Within ML-r2SCAN+U, the (010) surface of Cr2O12P3Te (Cc) (from the bulk band edges) is found to have a VBM depth below vacuum of 7.1 eV.

B2C2Cs2Ta7 (I4/mmm) was studied in ML-DFT (r2SCAN), where its electrical resistivity at 300 K equals 44 μΩ·cm.

an IrGa/SiGe(001) stack was studied in ML-r2SCAN with HSE06 band edges (remark: this method failed a lab check), where its barrier height Φ_Bn equals 0.8 eV.

Within ML-DFT (r2SCAN), the (010) surface of Hf6Ge (Pbcm) is found to have a specific surface energy of 1.9 J/m2.

a NaTaO3/NaSbO3 heterostructure grown on KTaO3(001) was studied in an ML model of a dielectric-dependent hybrid + SOC (remark: this method failed a lab check), where its E_c(NaSbO3) - E_c(NaTaO3) equals -1.7 eV.

Within ML-DFT (r2SCAN), Ba2ORb2Te2 (Cmmm) is found to have a static k value of 12.

Within ML-DFT (r2SCAN), AgAl3La2 (Fmmm) is found to have a plasma frequency of 2.8 eV.

tetragonal SnO2(100)/rhombohedral B(11-20) was studied in ML-r2SCAN+rVV10 with HSE06 band edges, where its E_v(SnO2) - E_v(B) equals -3.7 eV.

Mo(110) on WO3(010) (monoclinic tungsten trioxide structure) was studied in ML-r2SCAN+rVV10 (remark: this method failed a lab check), where its reversible work per unit area to separate the interface into two free surfaces equals 1.8 J/m2.

Within ML-r2SCAN+rVV10, Ac2GeN (R-3m) is found to have an estimated VBM–CBM gap of 0.0 eV.

Within ML-r2SCAN+rVV10, I4/mcm Mo2B(101) on R-3 Y6WO12(10-11) (remark: this method failed a lab check) is found to have a work per unit area to separate the interface into two free surfaces of 2.1 J/m2.

1L-ZrSe2/Re(10-10) was studied in ML-r2SCAN+rVV10, where its work of adhesion W_adh for rigid separation equals 1.9 J/m2.

Within ML-r2SCAN+rVV10 with HSE06 band edges, orthorhombic CoGe2(110)/orthorhombic AlGaN2(100) [wurtzite (11-20)], fit 2 (remark: this method failed a lab check) is found to have a barrier height Φ_Bn of 2.0 eV.

A neutral Ni vacancy in Sc2Cu2Ni5Ge3 (P-43m) (Ni-rich) was studied in ML-DFT (r2SCAN), where its energy of formation equals 0.2 eV.

Within an ML model of the study of a defect (r2SCAN+rVV10, against HSE06's band edges, with one trapped carrier's self-interaction removed), the point defect Sm(Cd) in CaCd3S4 (P-43m) (remark: further charges may be stable) is found to have a defect formation energy for a midgap Fermi level, minimized over the allowed atomic chemical potentials of 0.4 eV.

I8Li5Mn (Cmmm) was studied in ML-r2SCAN+U+rVV10, where its estimated VBM–CBM gap equals 0.0 eV.

Within ML-r2SCAN+rVV10, 1L-ZrNCl/Ta(100) is found to have a work of adhesion W_adh for rigid separation of 1.2 J/m2.

amorphous Fe77Y9P8B6 was studied in ML-DFT (r2SCAN) (remark: a learned potential made the glass), where its energy of formation equals 0.0 eV atom⁻¹.

The (100) surface of Ba2MoO6Zn (I4/m) was studied in ML-DFT (r2SCAN), where its VBM depth below vacuum equals 5.7 eV.

Within ML-DFT (r2SCAN), the (001) surface of Ga4La3Zn4 (Immm) is found to have a specific surface energy of 1.2 J/m2.

Al0.5Ga0.5As/AlAs on GaP(001) was studied in ML-HSE06 + SOC (remark: this method failed a lab check), where its E_v(Al0.5Ga0.5As) - E_v(AlAs) equals 0.3 eV.

Within ML-DFT (r2SCAN), BaNb2Ge4O14 (Cmm2) is found to have a heat of formation of -2.3 eV atom⁻¹.

AgPS (Pnma) was studied in ML-DFT (r2SCAN), where its G equals 17 GPa.

MgTe4Tl2 (R-3m) was studied in ML-PBEsol + SOC, where its electrical resistivity at 300 K equals 97 μΩ·cm.